Properties predicted by machine learning for known or invented materials (not simulated directly):

formula  symmetry  case  functional  remark  result
Mg4Sc6O13  I-43m  temperature: 300  ML-DFT (r2SCAN)  -  average lattice thermal conductivity κ$_{L}$ at room temperature without isotope scattering (Boltzmann transport equation, r2SCAN) 13 W/m-K
YGaMoO$_{6}$  P$\bar{6}$c2  -  ML-r²SCAN, quasi-harmonic to first order  -  mean linear thermal expansion coefficient at room temperature from r2SCAN 8 ppm/°C
Pb-terminated PbTiO$_{3}$ (100)–TiN (001) interface  -  -  ML-r²SCAN+rVV10  this method failed a lab check  work of separation W$_{sep}$ 0.8 J m⁻²
TbAs (100)/HfGeTe$_{4}$ (010), fit 2  -  -  ML-r²SCAN+rVV10  this method failed a lab check  work of separation W$_{sep}$ 0.4 J m⁻²
CdGaO(DyO3)  Ccc2, #37  Si substitutional on Ga  ML-r²SCAN with HSE06 band edges  further charges may be stable; 4f levels left out  (+/0) level relative to the valence band maximum 3.6 eV
YBiAl$_{2}$S$_{6}$  Pmn2$_{1}$  neutral sulfur vacancy defect, S-rich growth conditions  ML-DFT (r2SCAN)  -  E$_{f}$ 2.5 eV
Ba$_{4}$Sr$_{2}$Sc$_{3}$In$_{3}$  P$\bar{4}$3m  -  ML-DFT (r2SCAN)  -  K$_{0}$ 24 GPa
La$_{2}$Ir$_{3}$ZnGe$_{4}$  P$\bar{4}$m2  -  ML-DFT (r2SCAN)  -  intrinsic resistivity at 300 K 52 μΩ cm